Estimated by a model fitted to DFT

formula & functional & remark & work of separation [J/m²] \\
\hline
face-centered cubic Pt(111)/orthorhombic MoO$_{3}$(100) & ML-r²SCAN+rVV10 & this method failed a lab check: work of separation & 0.71 \\
orthorhombic KAuO$_{2}$(011)/monoclinic Y$_{2}$SiO$_{5}$(20$\bar{1}$) & ML-r²SCAN+rVV10 & - & 0.79 \\
orthorhombic perovskite GdGaO$_{3}$(100)/orthorhombic Si$_{2}$N$_{2}$O(110) & ML-r²SCAN+rVV10 & - & 2.12 \\
cubic GaSb(110)/orthorhombic Sr$_{2}$SnS$_{4}$(100) & ML-r²SCAN+rVV10 & - & 0.47 \\
cubic TlBr(100)/tetragonal LaOF(100) & ML-r²SCAN+rVV10 & - & 0.57 \\
cubic La(111)/rhombohedral CaCO$_{3}$(0001) & ML-r²SCAN+rVV10 & this method failed a lab check: work of separation & 0.89 \\
cubic Ir(100)/orthorhombic YCuS$_{2}$(101) & ML-r²SCAN+rVV10 & this method failed a lab check: work of separation & 2.36 \\
Fm-3m ErSb(100) on P63/mmc WS2(0001) & ML-r²SCAN+rVV10 & this method failed a lab check: work of separation & 0.41 \\